Approximate values: calculated results with some random noise added.

Our approximate r2SCAN+rVV10 with HSE06 band edges estimate of the ΔE<sub>c</sub> (SnSe<sub>2</sub> relative to MoSe<sub>2</sub>) for 1L-SnSe<sub>2</sub>/1L-MoSe<sub>2</sub> is -1.09 eV.
When a P-for-Si substitution complexed with a Zr-for-Si substitution in low quartz (silica) is treated with approximate HSE06 hybrid DFT, the pairing energy for neutral pair from neutral constituents (positive = bound) is 0.66 eV.
The approximate r2SCAN+rVV10 with HSE06 band edges prediction for the ΔE<sub>v</sub> (PtTeS relative to PdS<sub>2</sub>) of PdS2 on PtTeS (remark: this method failed a lab check: barrier for holes) is -0.14 eV.
Question: For the Hg<sub>x</sub>Zn<sub>1−x</sub>Te (x = 0.0625)/Zn<sub>x</sub>Cd<sub>1−x</sub>Se (x = 0.1875) interface, coherently strained to (001)-oriented InP, what is the ΔE<sub>v</sub> (Hg<sub>0.0625</sub>Zn<sub>0.9375</sub>Te relative to Zn<sub>0.1875</sub>Cd<sub>0.8125</sub>Se) in approximate HSE06 + spin-orbit coupling? Answer: about 1.14 eV.
Turning to a cubic Si(111)/tetragonal NbO<sub>2</sub>(101) heterostructure, the approximate r2SCAN+rVV10 with HSE06 band edges ΔE<sub>c</sub> (Si relative to NbO<sub>2</sub>) amounts to -0.52 eV.
